Machine-learning estimates, not calculations

Crystal & Symmetry & System & Method & Hopping barrier for long-range diffusion [eV] \\
\hline
SiC & P63mc & rhenium hopping via vacancies, 4H, on Si's site, paired with a vacancy of Si, charge -1 & surrogate r2SCAN & 4.03 \\